ML estimates (not simulated directly)

Formula	Symmetry	System	Functional	Remark	Result
P21/c NdS2(011) on P42/mbc PdSe(001)	-	-	ML-r²SCAN+rVV10 with HSE06 band edges	4f levels left out	valence-band edge of NdS2 above that of PdSe 0.00 eV
P4/nmm ZrSiS(001) on P42/mnm MgSb2O6(001)	-	-	ML-r²SCAN+rVV10 with HSE06 band edges	this method failed a lab check	electron barrier height 0.43 eV
amorphous Al93La7 oxynitride with 41% N	-	-	ML-r²SCAN+rVV10	a learned potential made the glass	E-modulus 176 GPa
AlPS	P21, monoclinic	for T = 300 K	ML-r²SCAN+rVV10	-	isotopically pure lattice thermal conductivity 15.8 W/(m·K)
Sm3Hf2VHgO12	Cm	-	ML-r²SCANh	-	high-frequency relative permittivity 4.41
Pd (001)/Al-ended LiAlO2 (101) interface	-	-	ML-r²SCAN+rVV10 with HSE06 band edges	-	electron barrier height 3.73 eV
Re (0001)/YOF (0001) interface	-	-	ML-r²SCAN+rVV10	this method failed a lab check	ideal work of separation 0.56 J m-2
LiErSn	I-4, tetragonal	-	ML-r²SCAN	-	formation enthalpy -0.65 eV per atom
(10-11) AuZr4N3 surface	R3m, rhombohedral	-	ML-r²SCAN	-	electron work function 3.25 eV
YAl7Te16O44	P1	(03-2) surface, from the bulk band edges	ML-r²SCAN	-	valence band maximum below the vacuum level 6.44 eV
phosphorus trifluoride	Pnma, orthorhombic	-	ML-HSE06	-	predicted electronic band gap 7.23 eV
La2MgAl	F-43m, cubic	-	ML-r²SCAN	-	electron-phonon resistivity at 300 K 86 uOhm cm
CoSi2 (110)/ML SnSe2	-	-	ML-r²SCAN+rVV10 with HSE06 band edges	this method failed a lab check	electron barrier height 0.29 eV
BeNi on amorphous Al2O3	-	-	ML-r²SCAN	a learned potential made the glass	ideal work of separation with unrelaxed surfaces 2.27 J m-2
BaBi2MnO5	P4/mbm	-	ML-r²SCAN	-	average electron effective mass 0.52 mₑ
(110) La2CoN3 surface	Immm, orthorhombic	-	ML-r²SCAN	-	electron work function 3.32 eV